Surrogate-model predictions

{"formula": "C2/c Pd5B2(201) on Pm-3m TbZn(111)", "xc": "ML-predicted r²SCAN+rVV10", "work of separation [J/m^2]": 3.6}
{"formula": "I4/mmm HfH2(101) on Pnma NdBO3(100)", "xc": "ML-predicted r²SCAN+rVV10", "remark": "this method failed a lab check: work of separation", "work of separation [J/m^2]": 1.2}
{"formula": "C15 PrPt2(111)/hexagonal Ta2GaC(0001) junction", "xc": "ML-predicted r²SCAN+rVV10", "work of separation [J/m^2]": 3.9}
{"formula": "R-3 Ba2BiSbO6(01-12) on I-42d CuAlTe2(001)", "xc": "ML-predicted r²SCAN+rVV10", "work of separation [J/m^2]": 0.9}
{"formula": "α-W(100)/orthorhombic SrHfO3(101) junction", "xc": "ML-predicted r²SCAN+rVV10", "remark": "this method failed a lab check: work of separation", "work of separation [J/m^2]": 2.1}
{"formula": "cubic TaN(100)/hexagonal LiO(10-10) junction", "xc": "ML-predicted r²SCAN+rVV10", "remark": "this method failed a lab check: work of separation", "work of separation [J/m^2]": 4.5}
{"formula": "α-Ga(100)/rhombohedral RbTmO2(10-14) junction", "xc": "ML-predicted r²SCAN+rVV10", "remark": "this method failed a lab check: work of separation", "work of separation [J/m^2]": 0.8}
{"formula": "C49 ZrSi2(010)/rhombohedral perovskite LaCuO3(10-14) junction", "xc": "ML-predicted r²SCAN+rVV10", "work of separation [J/m^2]": 4.3}
{"formula": "Pm-3m MgAu(111) on Pm-3m YPd3(110)", "xc": "ML-predicted r²SCAN+rVV10", "work of separation [J/m^2]": 3.1}
{"formula": "I4/m Hf5Te4(100) on Pm-3n Nb3Pt(110)", "xc": "ML-predicted r²SCAN+rVV10", "work of separation [J/m^2]": 2.4}
{"formula": "face-centered cubic Au(111)/tetragonal Nb3Si(110) junction", "xc": "ML-predicted r²SCAN+rVV10", "work of separation [J/m^2]": 3.9}
{"formula": "rhombohedral RbYS2(0001)/rhombohedral RbLuS2(0001) junction", "xc": "ML-predicted r²SCAN+rVV10", "work of separation [J/m^2]": 1.3}